formula	symmetry	theory	incompressibility [GPa]
BiY2FeO6	No. 14	ML-r2SCAN+rVV10	161
Ni6MoBi2	No. 189	ML-DFT (r2SCAN)	140
Ba3HfW2S3O6	No. 194	ML-DFT (r2SCAN)	115
Zn9Ge3Mo4	R-3m	ML-DFT (r2SCAN)	141
Co4Al2CP	No. 99	ML-DFT (r2SCAN)	201
Mn3Co2Cu3Ni4	P-421m	ML-DFT (r2SCAN)	170
CuCd2ScTe4	I-4	ML-DFT (r2SCAN)	43.1
Mn3Zn6Sn2Pd	No. 164	ML-DFT (r2SCAN)	86